Estimates for ideal, clean interfaces

NbAs(101)/TiN(100) interface by estimated r2SCAN+rVV10 -> work of separation 1.5 J/m²
Pt₂Ge₃(100)/Pb(111) interface by estimated r2SCAN+rVV10 -> work of separation 2 J/m²
I4/mmm In(101) on I-42d CuAlTe2(001) by estimated r2SCAN+rVV10 (remark: this method failed a lab check: work of separation) -> work of separation 0.4 J/m²
ScB₁₂(110)/SrSe(100) interface by estimated r2SCAN+rVV10 (remark: this method failed a lab check: work of separation) -> work of separation 1.2 J/m²
tetragonal MoO₂(100)/MgSiN₂(100) interface by estimated r2SCAN+rVV10 (remark: this method failed a lab check: work of separation) -> work of separation 2.2 J/m²
Fm-3m Cu(100) on Cmcm Gd3NbO7(010) by estimated r2SCAN+rVV10 (remark: this method failed a lab check: work of separation) -> work of separation 0.9 J/m²
Al₃Sc(111)/Mo₂N(001) (anti-anatase type) by estimated r2SCAN+rVV10 (remark: this method has passed no lab check, and failed one on pairs that react) -> work of separation 3.1 J/m²
NbP(101)/AlInAs₂(100) [zincblende (110)] interface by estimated r2SCAN+rVV10 (remark: this method failed a lab check: work of separation) -> work of separation 2 J/m²
Au(110)/Mo(100) interface by estimated r2SCAN+rVV10 -> work of separation 3.8 J/m²
F-43m YPtSb(100) on I-42m Ag2BaGeS4(001) by estimated r2SCAN+rVV10 -> work of separation 1.2 J/m²
Bi₂Ru₂O₇(100)/ZnAl₂S₄(100) interface by estimated r2SCAN+rVV10 (remark: this method failed a lab check: work of separation) -> work of separation 2.5 J/m²
Mo₂GaC(0001)/InP(110) interface by estimated r2SCAN+rVV10 (remark: this method failed a lab check: work of separation) -> work of separation 3.1 J/m²
Bi₂In₄S₉(100)/LiC(011) interface by estimated r2SCAN+rVV10 -> work of separation 0.3 J/m²
Re(0001)/WO₂(100) (tugarinovite type) by estimated r2SCAN+rVV10 (remark: this method has passed no lab check, and failed one on pairs that react) -> work of separation 2.2 J/m²
PrB₆(111)/Ti₂O(101̄0) interface by estimated r2SCAN+rVV10 -> work of separation 4.2 J/m²
NbRu(110)/LaCu₂(101̄1) interface by estimated r2SCAN+rVV10 -> work of separation 3.3 J/m²